A fitted model's guesses for real and hypothetical materials

With ML-r2SCAN meta-GGA, we obtain for La2B3PtSb4 in No. 99 an imaginary part of the interband dielectric function at 3 eV of 15.2. Calculations on La3IrAl3As2 in P-62m with ML-r2SCAN meta-GGA yield an imaginary part of the interband dielectric function at 3 eV of 16.9. Calculations on Y2AlPd in P4/mmm with ML-r2SCAN meta-GGA yield an imaginary part of the interband dielectric function at 3 eV of 10.7. Calculations on Ge7Y in Fm-3m with ML-r2SCAN meta-GGA yield an imaginary part of the interband dielectric function at 3 eV of 18.3. Calculations on Rh5AuGa4 in No. 166 with ML-r2SCAN meta-GGA yield an imaginary part of the interband dielectric function at 3 eV of 12.5. Calculations on NbCo4Al5 in No. 123 with ML-r2SCAN meta-GGA yield an imaginary part of the interband dielectric function at 3 eV of 11.4. With ML-r2SCAN meta-GGA, we obtain for FeNiNb2 in I4/mmm an imaginary part of the interband dielectric function at 3 eV of 20.4. With ML-r2SCAN meta-GGA, we obtain for Sm3Sc2Ag3 in No. 71 an imaginary part of the interband dielectric function at 3 eV of 8.3. Calculations on Ba2CuOsC6 in I4/mmm with ML-r²SCAN+U yield an imaginary part of the interband dielectric function at 3 eV of 5.22. Calculations on Zn2Ga10Sn in No. 51 with ML-r2SCAN meta-GGA yield an imaginary part of the interband dielectric function at 3 eV of 8.8. Calculations on Co3Cu6Pt10Rh5 in No. 1 with ML-r2SCAN meta-GGA yield an imaginary part of the interband dielectric function at 3 eV of 13.5. With ML-r2SCAN meta-GGA, we obtain for MgPdMn in P-62m an imaginary part of the interband dielectric function at 3 eV of 9.6. With ML-r²SCAN+rVV10, we obtain for SrZrBi2 in No. 166 an imaginary part of the interband dielectric function at 3 eV of 11.8. Calculations on MgIrGe4 in No. 140 with ML-r2SCAN meta-GGA yield an imaginary part of the interband dielectric function at 3 eV of 20.7. Calculations on Mg4Au3Sb in R-3m with ML-r2SCAN meta-GGA yield an imaginary part of the interband dielectric function at 3 eV of 6.74. With ML-r2SCAN meta-GGA, we obtain for CaSrNi2Fe4 in No. 38 an imaginary part of the interband dielectric function at 3 eV of 10.4. With ML-r2SCAN meta-GGA, we obtain for Pt7GaBi2Te2 in No. 139 an imaginary part of the interband dielectric function at 3 eV of 12.0. Calculations on PdAuIn4 in No. 123 with ML-r2SCAN meta-GGA yield an imaginary part of the interband dielectric function at 3 eV of 10.6. Calculations on Mn20Al3Fe14Si3 in No. 156 with ML-r2SCAN meta-GGA yield an imaginary part of the interband dielectric function at 3 eV of 17.7. With ML-r2SCAN meta-GGA, we obtain for KNiCoSe2 in No. 119 an imaginary part of the interband dielectric function at 3 eV of 4.63. Calculations on La3IrAg2 in P-3m1 with ML-r2SCAN meta-GGA yield an imaginary part of the interband dielectric function at 3 eV of 10.8. With ML-r2SCAN meta-GGA, we obtain for ZrPtInGe in No. 36 an imaginary part of the interband dielectric function at 3 eV of 17.5. Calculations on SrCaCo2Si2 in P4mm with ML-r²SCAN+rVV10 yield an imaginary part of the interband dielectric function at 3 eV of 7.16. Calculations on ZnScAg in No. 193 with ML-r2SCAN meta-GGA yield an imaginary part of the interband dielectric function at 3 eV of 8.1.